Estimates for ideal, clean interfaces

formula, theory, remark, W_sep [J/m2]
P-3m1 Ni2In3 (0001) on P-6m2 TaN (10-10), estimated r²SCAN+rVV10, -, 1.23
P6/mmm YSi2 (10-11) on Pnnm InS (010), estimated r²SCAN+rVV10, this method failed a lab check: work of separation, 1
R32 Ni3Se2 (10-11) on I4/mmm Ba2ZrO4 (001), estimated r²SCAN+rVV10, this method failed a lab check: work of separation, 0.91
Pnnm Pd2B (101) on P6/mmm SrPd5 (10-10), estimated r²SCAN+rVV10, -, 3.62
Pm-3m PrB6 (111) on Cmcm SrSn (001), estimated r²SCAN+rVV10, -, 0.92
Pm-3m HoMg (110) on Pm-3m NbIr3 (110), estimated r²SCAN+rVV10, -, 4.64
Fm-3m YP (100) on Fm-3m Rb2Se (111), estimated r²SCAN+rVV10, this method failed a lab check: work of separation, 0.24
P21/m V2O5 (001) on Pnma Bi2S3 (100), estimated r²SCAN+rVV10, -, 0.25
Pm-3m HfIr3(110) on F-43m BP(110), estimated r²SCAN+rVV10, this method failed a lab check: work of separation, 4.01
I4/mmm Ba2ZrS4 (001) on I-42d SiO2 (110), estimated r²SCAN+rVV10, -, 1.83
Ibam SiS2 (010) on Fm-3m LiBr (100), estimated r²SCAN+rVV10, -, 0.25
F-43m BeTe (111)B on P-3m1 AgScSe2 (0001), estimated r²SCAN+rVV10, -, 1.08
Mo (110) coating on TaN-terminated ε-TaN-structured TaN (11−21), estimated r²SCAN+rVV10, "this method has passed no lab check, and failed one on pairs that react", 3.59
P63/mmc PtSb (10-11) on Fm-3m Pt (110), estimated r²SCAN+rVV10, -, 3.32
P4/mbm Hf3Ge2 (110) on Fm-3m Ag (110), estimated r²SCAN+rVV10, -, 2.71
R-3m Y2C(10-14) on Pnma BaCu2Se2(001), estimated r²SCAN+rVV10, this method failed a lab check: work of separation, 2.47
Fdd2 Y3Ge5(001) on P63mc MoN(10-10), estimated r²SCAN+rVV10, -, 2.49
Fm-3m Ag (100) on F-43m CuI (100), estimated r²SCAN+rVV10, this method failed a lab check: work of separation, 0.84
Fm-3m Al (100) on Pnnm NiSb2 (010), estimated r²SCAN+rVV10, -, 1.26
P42/mcm AgTaF6 (001) on Pmc21 AlGaN2 (010) [wurtzite (10-10)], estimated r²SCAN+rVV10, -, 1.06
Pnma TiSi (001) on R-3m Bi2GeTe4 (0001), estimated r²SCAN+rVV10, this method failed a lab check: work of separation, 0.83
Na (110) coating on CaCO3 (10−14), estimated r²SCAN+rVV10, this method failed a lab check: a work of adhesion's change between two substrates, 0.44
Im-3m Ra(110) on Pnma Cr3C(010), estimated r²SCAN+rVV10, -, 1.73
R-3m Bi(0001) on P-6m2 MoP(10-10), estimated r²SCAN+rVV10, -, 0.83